Crystal & Symmetry & System & Theory & Result \\
\hline
F6 Na1 Rb2 Tl1 & Fm-3m, cubic & - & ML-r2SCAN & lattice vibrational free energy at 100 K 27.3 meV atom⁻¹ \\
B2 Ge2 V1 & P4/mbm, tetragonal & - & ML-r2SCAN & imaginary part of the interband dielectric function at 1.5 eV 29.1 \\
Au1 Ba3 Tl1 & Pm-3m, cubic & - & ML-r2SCAN+rVV10 & visible transmittance T_vis at a film thickness of 10 nm 50.6 % \\
Ge1 O1 Se2 Sr1 & P212121, orthorhombic & at 300 K & ML-r2SCAN & CV/V 1.47 MJ/(m³ K) \\